Rough figures, taken from calculations and perturbed at random

Crystal & Space group & System & Functional & Ε(+2/0) − E_V [eV] \\
\hline
zinc-blende InP & F-43m & O_P substitution paired with Sn at an In site & approximate HSE06 & 0.5 \\